Machine-learning estimates, not calculations

At the ML-r2SCAN+rVV10 level, TaN(10-10) (P-6m2) on GeSe(100) (Pnma) (remark: this method failed a lab check: work of separation) shows a work per unit area to separate the interface into two free surfaces of 0.62 J/m². According to ML-r2SCAN+rVV10, Ti2AlN(10-10) (P63/mmc) on ScPO4(110) (I41/amd) (remark: this method failed a lab check: work of separation) has a work per unit area to separate the interface into two free surfaces of 0.88 J/m². According to ML-r2SCAN+rVV10, Cu(111) (Fm-3m) on Hf2Ge(101) (I4/mcm) has a work per unit area to separate the interface into two free surfaces of 3.2 J/m². At the ML-r2SCAN+rVV10 level, YSe(100) (Fm-3m) on La2O3(0001) (P-3m1) (remark: this method failed a lab check: work of separation) shows a work per unit area to separate the interface into two free surfaces of 0.94 J/m². At the ML-r2SCAN+rVV10 level, Au(100) (Fm-3m) on YPd3(111) (Pm-3m) shows a work per unit area to separate the interface into two free surfaces of 2.96 J/m². At the ML-r2SCAN+rVV10 level, ZrSiS(001) (P4/nmm) on Mo2C(101) (Pbcn) shows a work per unit area to separate the interface into two free surfaces of 2.02 J/m². According to ML-r2SCAN+rVV10, Nb3Pt(111) (Pm-3n) on Sb2Te2Se(0001) (R-3m) (remark: this method failed a lab check: work of separation) has a work per unit area to separate the interface into two free surfaces of 2.77 J/m². At the ML-r2SCAN+rVV10 level, RuAl(110) on Pd2Si(11−21) (Fe2P structure) (remark: this method has passed no lab check, and failed one on pairs that react) shows a reversible work per unit area to separate the interface into two free surfaces of 3.61 J/m². According to ML-r2SCAN+rVV10, TiAl-terminated Ti3AlN(111) with a Pd(001) overlayer (remark: this method has passed no lab check, and failed one on pairs that react) has a reversible work per unit area to separate the interface into two free surfaces of 5.22 J/m². According to ML-r2SCAN+rVV10, PtSe2(0001) (P-3m1) on TaO2(110) (P42/mnm) has a work per unit area to separate the interface into two free surfaces of 0.45 J/m². At the ML-r2SCAN+rVV10 level, TiAl(001) (P4/mmm) on Hf(10-10) (P63/mmc) shows a work per unit area to separate the interface into two free surfaces of 3.95 J/m². At the ML-r2SCAN+rVV10 level, TaMoN(001) (P4/nmm) on Ag4SiO4(111) (P42/n) (remark: this method failed a lab check: work of separation) shows a work per unit area to separate the interface into two free surfaces of 1.58 J/m². According to ML-r2SCAN+rVV10, Al-terminated Ti2AlN(0001) with an Ir(001) overlayer (remark: this method has passed no lab check, and failed one on pairs that react) has a reversible work per unit area to separate the interface into two free surfaces of 5.73 J/m². At the ML-r2SCAN+rVV10 level, P63/mmc Ti(10-11) on Pnma Ru2Si(100) shows a work per unit area to separate the interface into two free surfaces of 6.13 J/m². At the ML-r2SCAN+rVV10 level, Fm-3m Au(110) on Fm-3m ScS(100) shows a work per unit area to separate the interface into two free surfaces of 1.77 J/m². According to ML-r2SCAN+rVV10, NiTe2(0001) (P-3m1) on YPO4(110) (I41/amd) (remark: this method failed a lab check: work of separation) has a work per unit area to separate the interface into two free surfaces of 0.29 J/m². According to ML-r2SCAN+rVV10, P63/mmc Pt2Si3(0001) on R-3m PdCoO2(01-12) has a work per unit area to separate the interface into two free surfaces of 2.36 J/m². According to ML-r2SCAN+rVV10, W(110) (Im-3m) on RbLaSe2(0001) (R-3m) (remark: this method failed a lab check: work of separation) has a work per unit area to separate the interface into two free surfaces of 0.27 J/m². According to ML-r2SCAN+rVV10, TbTe(100) (Fm-3m) on Er(0001) (P63/mmc) has a work per unit area to separate the interface into two free surfaces of 1.7 J/m². According to ML-r2SCAN+rVV10, TiRe(100) (Pm-3m) on YCu5(0001) (P6/mmm) has a work per unit area to separate the interface into two free surfaces of 4.06 J/m². At the ML-r2SCAN+rVV10 level, P63/mmc Ti2InN(10-10) on F-43m GaN(110) (remark: this method failed a lab check: work of separation) shows a work per unit area to separate the interface into two free surfaces of 1.82 J/m². According to ML-r2SCAN+rVV10, TiS2(0001) (P-3m1) on AgBr(100) (Fm-3m) has a work per unit area to separate the interface into two free surfaces of 0.46 J/m². According to ML-r2SCAN+rVV10, Ag3AsS4(010) (Pmn21) on Bi2O2S(110) (Pnnm) has a work per unit area to separate the interface into two free surfaces of 0.45 J/m². At the ML-r2SCAN+rVV10 level, P4/mmm NbRu(111) on Pnma Ni3B(001) shows a work per unit area to separate the interface into two free surfaces of 5.07 J/m².